Ir4CuPt in F-43m was studied in ML-HSE06, where its predicted E_gap equals 0.00 eV.

Within ML-HSE06, F6Mn3S2Si in C2, monoclinic is found to have a predicted E_gap of 3.95 eV.

NbScTe2 in P-6m2, hexagonal was studied in ML-HSE06, where its predicted E_gap equals 0.00 eV.

Within ML-HSE06, In2S4Sr in Pmn21, orthorhombic is found to have a predicted E_gap of 2.92 eV.

Ag5Cs3F10KSr2 in P4/mmm, tetragonal was studied in ML-HSE06, where its predicted E_gap equals 0.00 eV.

Within ML-HSE06, MgSnSe3 in P21/c is found to have a predicted E_gap of 1.98 eV.

Ca6Co2Rh7Sn3 in Immm, orthorhombic was studied in ML-HSE06, where its predicted E_gap equals 0.00 eV.

Within ML-HSE06, GaO9V3 in P21, monoclinic is found to have a predicted E_gap of 4.01 eV.

Within ML-HSE06, BiO8RuSc2 in Cmmm, orthorhombic is found to have a predicted E_gap of 1.66 eV.

Cs3Mn2Br5 in Pnma was studied in ML-HSE06, where its predicted E_gap equals 4.20 eV.

Within ML-HSE06, Ba2Al2Co3Se5S3 in P-1 is found to have a predicted E_gap of 2.56 eV.

Within ML-HSE06, Cl3InPb in Pnma, orthorhombic is found to have a predicted E_gap of 3.17 eV.